Approximate values: calculated results with some random noise added.

Approximate DFT (r2SCAN) | B on Mg's site next to Sc on Mg's site in MgO (Fm-3m) (remark: B_Mg–Sc_Mg(-2) has rearranged away from the named sites) | transition level above valence band (-1/-2) | 5.8 eV
The approximate DFT (r2SCAN) data give the transition level above valence band (+2/+1) for a substitutional zirconium impurity at the scandium site complexed with a substitutional nitrogen impurity at the oxygen site (ZrSc–NO) in bixbyite Sc2O3 as about 0.34 eV.
Within approximate PBE0, the transition level above valence band (+4/+3) for an oxygen divacancy (VO–VO) in cubic Y2O3 (Ia-3, no. 206) comes to 2.7 eV.
For the transition level above valence band (0/-1) of a substitutional scandium impurity at the gallium site complexed with a substitutional carbon impurity at the nitrogen site (ScGa–CN) in wurtzite GaN (P63mc, no. 186), approximate hybrid DFT (HSE06) yields about 1.51 eV.
Result for a substitutional silicon impurity at the hafnium site complexed with a substitutional magnesium impurity at the hafnium site (SiHf–MgHf) in monoclinic HfO2 (remark: the host may rearrange around Mg_Hf–Si_Hf(0)), approximate PBE0 level, transition level above valence band (0/-2): 1.9 eV.
Q: What is the approximate DFT (r2SCAN) transition level above valence band (+6/+4) for S on O's site next to a vacancy of O in β-Ga2O3 (C2/m) (remark: S_O–v_O(+6) may not be converged; the host may rearrange around S_O–v_O(+6))? A: about -0.37 eV.
The transition level above valence band (+3/+2) that approximate PBE0 assigns to a substitutional yttrium impurity at the hafnium site complexed with a substitutional nitrogen impurity at the oxygen site (YHf–NO) in ordered Hf0.5Zr0.5O2 (Pc, no. 7, long-range-ordered alloy) is about 2.1 eV.
The transition level above valence band (0/-2) for Ge on Y's site next to interstitial H in cubic Y2O3 (Ia-3), according to approximate DFT (r2SCAN), is about 3.17 eV.
